# Values estimated by a neural network

With ML-HSE06+SOC, we obtain for InAs/In0.8125Al0.1875As0.75Sb0.25 on a (001) InP substrate (remark: this method failed a lab check) a VBM of the first layer relative to the second layer of -0.2 eV.

Calculations on Si1−xGex (x = 0.65625)/Si1−xGex (x = 0.53125) on a (110) GaAs substrate with ML-HSE06+SOC (remark: this method failed a lab check) yield a VBM of the first layer relative to the second layer of 0.1 eV.